Machine-learning estimates for known or invented materials (not first-principles results).

formula	symmetry	case	theory	remark	result
PbTiO3/AgTaO3 on La0.5Y0.5ScO3(001)	-	-	an ML model of a dielectric-dependent hybrid + spin-orbit coupling	this method failed a lab check	valence band offset (first layer relative to the second layer) 0.51 eV
glassy TeNbPbOx (Te:Nb:Pb = 53:27:20)	-	-	ML-r2SCAN+rVV10	a learned potential made the glass	density 5.82 g/cc
RbYS2	R-3m, No. 166	-	ML-r2SCAN+rVV10 and HSE06	-	static relative permittivity 10.6
LiCuCdF6	P-31c, No. 163	-	ML-DD-RSH-CAM with spin-orbit coupling	-	predicted energy gap 6.83 eV
amorphous Ca0.9Al0.1O1.05 on GaSb	-	-	ML-r2SCAN with hybrid band edges	a learned potential made the glass; this method failed a lab check	CBO (insulator minus the semiconductor) 1.80 eV
Ra3MgSb2O9	P63/mmc, No. 194	point defect Li_Mg	ML-r2SCAN with HSE06 band edges	further charges may be stable	trap level Et − Ev (0/+1) 0.38 eV
IrTe2/1L-ZrSe2 contact	-	-	ML-r2SCAN+rVV10 with HSE06 band edges	this method failed a lab check	electron injection barrier 0.26 eV
Cu3POSe3	Cm, No. 8	point defect Mn_Cu, defect formation energy minimized over growth conditions	ML-r2SCAN with HSE06 band edges	further charges may be stable	ΔHf (EF = E_VBM + Eg/2) 1.72 eV
monolayer MoSSe (S side down) on Ti3C2Cl2	-	-	ML-r2SCAN+rVV10	-	unrelaxed work of separation W_sep 0.29 J/m²
junction between PbHf0.75Ge0.25O3 and NaSb0.75Nb0.25O3 grown on CaZrO3(001)	-	-	an ML model of a dielectric-dependent hybrid + spin-orbit coupling	this method failed a lab check	conduction band offset (second layer relative to the first layer) -0.79 eV
Y3CuSnSe7	P63, No. 173	(10-10) slab, from the bulk band edges	ML-DFT-HSE06	-	valence band maximum below the vacuum level 6.00 eV
La6Sc3Sb4P2Se3	R3m, No. 160	-	ML-r2SCAN+rVV10	-	compression modulus 71 GPa
NaLuTe2	R-3m	(10-14) surface, from the bulk band edges	ML-DFT-HSE06	-	valence band maximum below the vacuum level 5.07 eV
Ba2SnNbO5N	P4mm, No. 99	-	ML-DFT-HSE06	-	E_f -2.31 eV atom⁻¹
glassy YHfAlOx (Y:Hf:Al = 83:12:5)	-	-	ML-DFT-r2SCAN	a learned potential made the glass	ε(0) 18.4
Ba3CoNi4F20	Immm, No. 71	-	ML-r2SCAN+U and HSE06	-	static relative permittivity 8.2
TlYBeF6	P21/m, No. 11	-	ML-DFT-r2SCAN	-	r2SCAN electronic dielectric constant 2.60
Sc2Ga3Co5O15	P-1, No. 2	-	ML-r2SCAN+U	-	me* 2.08 m0
SrBSe3	P21/c	-	ML-DFT-r2SCAN	-	ion-clamped dielectric constant 5.77
P	Cmce	dilute Mn solute	ML-r2SCAN+rVV10	-	enthalpy of solution from the pure element 0.64 eV
tetragonal Ga2Te5(121)/monoclinic As2Se3(010) interface	-	-	ML-r2SCAN+rVV10 with HSE06 band edges	-	valence band offset (film relative to the substrate) 0.31 eV
amorphous Si47Al45Mg8 oxide	-	-	an ML model of a learned potential	-	density 2.51 g/cc
Sr8PtV2O14	C2, No. 5	-	ML-DFT-r2SCAN	-	compression modulus 105 GPa
β-Al1.5Ga0.5O3/β-Ga2O3 on β-Ga2O3(−201)	-	-	an ML model of a dielectric-dependent hybrid + spin-orbit coupling	this method failed a lab check	valence band offset (first layer relative to the second layer) -0.35 eV
TaB contact to Ge(111)	-	-	ML-r2SCAN with HSE06 band edges	this method failed a lab check	electron injection barrier 0.64 eV
SrCuSbOSe2	P21/m, No. 11	point defect N_O, defect formation energy minimized over growth conditions	ML-r2SCAN with HSE06 band edges	further charges may be stable	ΔHf (EF = E_VBM + Eg/2) 2.53 eV
Rb2ZnSnS4	I-4, No. 82	point defect H_i	ML-r2SCAN with HSE06 band edges	further charges may be stable	trap level Et − Ev (0/+1) 2.13 eV
Mn3Bi5S14	Ibam, No. 72	-	ML-DFT-r2SCAN	-	E_f -0.50 eV atom⁻¹
glassy Si-B-O-N (cation ratio Si:B = 66:34, N/(N+O) = 0.32)	-	-	ML-r2SCAN+rVV10	a learned potential made the glass	E 91 GPa
Mg2Mo3N5	P63/mmc, No. 194	-	ML-DFT-r2SCAN	-	predicted energy gap 0.00 eV
largely disordered Zr3Tc on amorphous HfO2	-	-	ML-DFT-r2SCAN	a learned potential made the glass	unrelaxed work of separation 3.82 J/m²
N in the Al matrix (T = 900 K)	-	-	ML-DFT-r2SCAN	-	Gibbs free energy of grain boundary segregation -0.31 eV